Ru(0001) in contact with ZnTiO3(0001)
functional: ML-r²SCAN+rVV10
remark: this method failed a lab check
wetting angle: 126 degrees

GaNb4Ti10 (P-1, No. 2)
functional: ML-r²SCAN
single-crystal elastic constant C12: 102 GPa

Zn2RhHf3 (P-3m1, No. 164)
functional: ML-r²SCAN
resistivity–mean free path product along the worst axis: 19.4 ×10⁻¹⁶ Ω m²

InAmRa2BaO7 (Fm-3m, No. 225)
functional: ML-r²SCAN shifted to the HSE06 gap
real part of the complex refractive index at 589 nm: 2.13